Within ML-r2SCAN, the (015) orthorhombic Ca-Tl compound Ca6Tl5 surface (Immm) is found to have a surface energy per unit area of 0.65 J m-2.
A cobalt substitutional on phosphorus in orthorhombic La2Mg3SiP6 (Pnma) was studied in ML-HSE06 (remark: further charges may be stable), where its E(0/−) - E_VBM equals 0.62 eV.
Within ML-r²SCAN+rVV10, Fm-3m CaTe(100) on R-3m YOF(0001) (remark: this method failed a lab check) is found to have a work of separation of 0.43 J m-2.
glassy B46O11Si18Zr25 (2.659 g/cm3) was studied in ML-r2SCAN (remark: a learned potential made the glass), where its total dielectric constant (electronic + ionic) equals 20.2.
Within ML-r²SCAN+rVV10, glassy Al0.58Mg0.29Ta0.13O1.485 (remark: a learned potential made the glass) is found to have a mass density (ρ) of 4.14 g/cm³.
monoclinic Sr3SeO6 (P2_1/c) was studied in ML-r2SCAN, where its effective mass of electrons equals 0.69 m₀.
amorphous Al2O3 with a crystalline Ga overlayer was studied in ML-r2SCAN (remark: a learned potential made the glass; this method failed a lab check), where its effective metal work function equals 4.01 eV.
A (123) slab of orthorhombic Pd8PtSb2 (palladium platinum antimonide) (Immm) was studied in ML-RPBE, where its adsorption energy of atomic hydrogen at the GGA-RPBE level equals -0.44 eV.
Within ML-r2SCAN, cubic V-Os-Ir-Zn compound VOsIrZn (Fm-3m) is found to have an estimated band gap of 0.00 eV.
orthorhombic Rb2NaFeO3 (rubidium sodium iron oxide) (Cmme) was studied in ML-r²SCAN+U and HSE06, where its total (electronic + ionic) dielectric constant equals 9.5.
Within an ML model of a dielectric-dependent hybrid + SOC, the junction between CaSnO3 and LaScxLu1−xO3 (x = 0.25) grown on LaScO3(001) (remark: this method failed a lab check) is found to have a ΔEc (LaSc0.25Lu0.75O3 relative to CaSnO3) of 3.05 eV.
tetragonal Ni9Si2Sb (P4/mmm) was studied in ML-r2SCAN, where its formation energy per atom equals -0.31 eV atom⁻¹.
monoclinic Fe4Zn2N (iron zinc nitride) (P2/m) was studied in ML-r2SCAN, where its bulk resistivity at room temperature equals 54 uOhm cm.
Within ML-r2SCAN, monoclinic Cs2MgZrTe4O16 (C2/m) is found to have an estimated band gap of 2.43 eV.
amorphous Al2O3 with a largely disordered La overlayer was studied in ML-r2SCAN (remark: a learned potential made the glass), where its work of separation with slabs frozen at the interface geometry equals 3.67 J m-2.
Within ML-r²SCAN+rVV10, glassy Si0.71Ti0.18Al0.11O1.945 (remark: a learned potential made the glass) is found to have a formation energy relative to the pure elements of -3.03 eV atom⁻¹.